orthorhombic Be$_2$PN$_3$ [Cmc2$_1$], calculated at 300 K by ML-r2SCAN → κ$_L$ 116 W/m-K
tetragonal Cs$_4$GeSe$_4$ [P4$_2$/nmc] by ML-r2SCAN+rVV10 → cohesive energy 3.20 eV/atom
tetragonal ordered Rb$_{0.75}$K$_{0.25}$O$_2$ [I$\bar{4}$2m] by ML-HSE06 → optical refractive index 1.487
tetragonal Mo$_4$Nb$_4$Rb$_3$Na$_2$Cs$_3$O$_{24}$ [P4/mmm] by ML-r2SCAN → magnitude of the spin polarization at the Fermi level 2.2 %
triclinic C$_9$H$_9$F$_3$Na$_4$O$_4$ [P$\bar{1}$] by ML-r2SCAN+rVV10 → ΔE to next CB 0.06 eV
monoclinic MoScO$_4$Cl [C2/m] by ML-r2SCAN + spin-orbit coupling → spin-splitting coefficient α$_{VB}$ 0.0000 eV Å
BaNiAs2 [Cmcm] by ML-r2SCAN → bare intraband plasma frequency ħω_p 3.52 eV
triclinic Cu$_4$Gd$_3$CeNa$_4$Te$_{12}$ [P1] by ML-HSE06 → predicted E$_g$ (direct) 1.11 eV
Cu8Rh [I4/mmm] by ML-r2SCAN → mean sound speed 2.79 km/s
PrRhZn2 [Cmcm] by ML-r2SCAN → best-axis ρλ 11.5 ×10⁻¹⁶ Ω m²
tetragonal Pt$_2$Pd$_5$Rh [I4/mmm] by ML-r2SCAN → E$_{coh}$ (SOC) 4.54 eV/atom
trigonal Ni$_4$Zn$_2$AlB$_2$ [P3m1] by ML-r2SCAN → log-log slope of magnetic moment versus volume 3.05